{"formula": "K(110) on Sc2Si2O7(111) (thortveitite structure)", "xc": "ML-r2SCAN+rVV10", "remark": "this method failed a lab check", "work of interfacial separation per unit area [J/m²]": 0.5}
{"formula": "BaIrO₄", "sg": "#2", "xc": "ML-r²SCAN", "predicted bandgap energy [eV]": 0.7}
{"formula": "Ba2Ti2Fe2P4O", "sg": "I4/mmm", "xc": "ML-HSE06", "predicted bandgap energy [eV]": 0.0}
{"formula": "KBe₂Ge₂P₇", "sg": "#118", "xc": "ML-r²SCAN", "m_e* [m0]": 0.6}